Machine-learning estimates, not calculations

formula & method & ideal work of separation (W_sep) [J m⁻²] \\
\hline
hexagonal gallium nitride (0001)A with a tin diselenide (0001) overlayer & ML-r²SCAN+rVV10 & 0.76 \\
lithium phosphide (10-10) with a copper selenophosphate (010) overlayer & ML-r²SCAN+rVV10 & 0.56 \\